intermetallic Sc6HfZr2 (I-4m2, tetragonal)
functional: ML-r2SCAN
phonon-limited resistivity at 300 K: 133 μΩ cm

Al9Ga6Co2Cu5Rh3 (R3m, rhombohedral)
functional: ML-PBEsol
phonon-limited resistivity at 300 K: 15 μΩ cm

intermetallic ScPdZn (Cmcm, orthorhombic)
functional: ML-PBEsol
phonon-limited resistivity at 300 K: 17 μΩ cm

Ba2AgC (barium silver carbide) (P-1, triclinic)
functional: ML-PBEsol
phonon-limited resistivity at 300 K: 64 μΩ cm

La12Al10Co6Ir3 (P63cm)
functional: ML-r2SCAN
phonon-limited resistivity at 300 K: 233 μΩ cm

intermetallic PtCo (P213, cubic)
functional: ML-PBEsol with spin–orbit coupling
phonon-limited resistivity at 300 K: 14 μΩ cm

intermetallic Ca6Ga3Sn7 (P-6, hexagonal)
functional: ML-PBEsol
phonon-limited resistivity at 300 K: 52 μΩ cm

CaCu2Al3 (P6/mmm)
functional: ML-r2SCAN
phonon-limited resistivity at 300 K: 9 μΩ cm

intermetallic Zr3Cu5 (P-1, triclinic)
functional: ML-PBEsol
phonon-limited resistivity at 300 K: 66 μΩ cm

Y3TaSb2Se3 (P4/nmm, tetragonal)
functional: ML-r2SCAN
phonon-limited resistivity at 300 K: 40 μΩ cm

intermetallic Sc2AgCu2 (I4/mmm, tetragonal)
functional: ML-PBEsol
phonon-limited resistivity at 300 K: 17 μΩ cm

intermetallic TcAl (Pnma, orthorhombic)
functional: ML-r2SCAN
phonon-limited resistivity at 300 K: 40 μΩ cm

MnPd12Cu3 (P4/mmm)
functional: ML-r2SCAN
phonon-limited resistivity at 300 K: 12 μΩ cm

BaLa4NiS4 (barium lanthanum nickel sulfide) (Cmcm, orthorhombic)
functional: ML-PBEsol
phonon-limited resistivity at 300 K: 76 μΩ cm

Ti5SbSn3 (P63/mcm, hexagonal)
functional: ML-r2SCAN
phonon-limited resistivity at 300 K: 65 μΩ cm

Si8Zn (I4/mmm, tetragonal)
functional: ML-PBEsol
phonon-limited resistivity at 300 K: 25 μΩ cm

Nb4PtSi (niobium platinum silicide) (P4/mcc, tetragonal)
functional: ML-r2SCAN
phonon-limited resistivity at 300 K: 110 μΩ cm

Lu3AuSe (lutetium gold selenide) (Pnma, orthorhombic)
functional: ML-r2SCAN
phonon-limited resistivity at 300 K: 85 μΩ cm

intermetallic YPd5Al2 (I4/mmm, tetragonal)
functional: ML-r2SCAN
phonon-limited resistivity at 300 K: 9 μΩ cm

La2BC (Cm)
functional: ML-PBEsol
phonon-limited resistivity at 300 K: 63 μΩ cm

Y6TaBe2V8Ni9 (Cm, monoclinic)
functional: ML-r2SCAN
phonon-limited resistivity at 300 K: 156 μΩ cm

Tb6CoBi2 (P-62m)
functional: ML-r2SCAN
phonon-limited resistivity at 300 K: 142 μΩ cm

FePdSb (iron palladium antimonide) (F-43m, cubic)
functional: ML-PBEsol with spin–orbit coupling
phonon-limited resistivity at 300 K: 44 μΩ cm

Ca2CoB3 (calcium cobalt boride) (Imm2, orthorhombic)
functional: ML-PBEsol
phonon-limited resistivity at 300 K: 29 μΩ cm

intermetallic Dy2Al2Sn (P4/mbm, tetragonal)
functional: ML-r2SCAN
phonon-limited resistivity at 300 K: 37 μΩ cm

intermetallic RuCu8 (I4/mmm, tetragonal)
functional: ML-r2SCAN
phonon-limited resistivity at 300 K: 9 μΩ cm

intermetallic MnFe3Ga2 (P-3m1, trigonal)
functional: ML-r2SCAN
phonon-limited resistivity at 300 K: 54 μΩ cm

SrGaGe3 (strontium gallium germanide) (P21/m, monoclinic)
functional: ML-r2SCAN
phonon-limited resistivity at 300 K: 61 μΩ cm

intermetallic AlAuGa (P-6m2, hexagonal)
functional: ML-r2SCAN
phonon-limited resistivity at 300 K: 10 μΩ cm

VZn3 (Pm-3m)
functional: ML-r2SCAN
phonon-limited resistivity at 300 K: 18 μΩ cm

ScCu2In (I4/mmm)
functional: ML-r2SCAN
phonon-limited resistivity at 300 K: 16 μΩ cm

Ba2AcMg2Si2Ge (P4/mmm, tetragonal)
functional: ML-PBEsol
phonon-limited resistivity at 300 K: 81 μΩ cm